A fitted model's guesses for real and hypothetical materials (not first-principles results):

[ML-DFT-r2SCAN] tetragonal GaNiMn6 (P4/mmm): negative of the ratio of the real to the imaginary part of the permittivity at 633 nm = 0.03
[ML-DFT-r2SCAN] trigonal Al2Au2YSr (P-3m1): negative of the ratio of the real to the imaginary part of the permittivity at 633 nm = 0.46
[ML-DFT-r2SCAN] tetragonal AlAuLa2 (P4/mmm): negative of the ratio of the real to the imaginary part of the permittivity at 633 nm = 0.28
[ML-DFT-r2SCAN] orthorhombic NbMgAl2 (Cmmm): negative of the ratio of the real to the imaginary part of the permittivity at 633 nm = 0.05
[ML-DFT-r2SCAN] tetragonal Ir4B (P4/nmm): negative of the ratio of the real to the imaginary part of the permittivity at 633 nm = 0.58
[ML-DFT-r2SCAN] tetragonal AlCu2Zr3 (P4/mmm): negative of the ratio of the real to the imaginary part of the permittivity at 633 nm = 0.14
[ML-DFT-r2SCAN] tetragonal In4ZnRu3Ca2 (P-4m2): negative of the ratio of the real to the imaginary part of the permittivity at 633 nm = 0.42
[ML-DFT-r2SCAN] hexagonal In3Ag2 (P6_3/mmc): negative of the ratio of the real to the imaginary part of the permittivity at 633 nm = 1.33